Ga2SbP (P-4m2), Ga vacancy, in the growth that favours it most | ML-r2SCAN+rVV10 with HSE06 band edges (remark: further charges may be stable) | E_form (EF at midgap): 1.83 eV
Ni3Os on an amorphous zirconia substrate | ML-DFT-r2SCAN (remark: a learned potential made the glass; this method failed a lab check) | Φm,eff: 4.38 eV
Sc2PuSrS6 (R3) | ML-DFT-r2SCAN | hole effective mass: 2.45 m_e
Cd dissolved in Ir at 400 K | ML-DFT-r2SCAN | intergranular segregation free energy: -0.85 eV
IrY2 (I4/mcm) | ML-PBEsol+SOC | electrical resistivity at 300 K: 97 μΩ-cm
amorphous Ti69Ta23Zr8 | ML-DFT-r2SCAN (remark: a learned potential made the glass) | ρ: 7.55 g/cc
Ni3Sn4 on an AlGaN2(0001) substrate | ML-r2SCAN with HSE06 band edges (remark: this method failed a lab check) | n-type SBH: 1.71 eV
W4PdS8 (P63mc) | ML-r2SCAN and r2SCAN+rVV10 | static relative permittivity: 12.7